# Learned estimates of DFT results for real and hypothetical materials

## ReW (space group Cmme)
ML-r2SCAN results
phonon-limited resistivity at 300 K: 15 μΩ cm